Estimated by a model fitted to DFT

* HfO2 (P21/c), Fe migration by the interstitial mechanism, monoclinic, charge 0: ML-DFT (r2SCAN) migration barrier 2.33 eV
* ZrO2 (P42/nmc), Nb migration by the vacancy mechanism, tetragonal, on Zr's site, paired with a vacancy of Zr, charge -3: ML-estimated DFT (r2SCAN) migration barrier 3.55 eV
* Si (Fd$\bar{3}$m), Cr diffusing interstitially, diamond-cubic, charge state +1: ML-predicted DFT (r2SCAN) migration barrier 0.8 eV
* BAs (F-43m), Pd migration by the interstitial mechanism, zinc-blende, charge +2: ML-predicted DFT (r2SCAN) migration barrier 1.56 eV
* SiC (F$\bar{4}$3m), Hf diffusing interstitially, 3C, charge state +2: ML-hybrid DFT (HSE06) migration barrier 1.98 eV
* beryllium oxide (BeO) (P6$_3$mc), diffusion of O-site C via O vacancies, wurtzite, charge state 0: ML-predicted DFT (r2SCAN) migration barrier 3.11 eV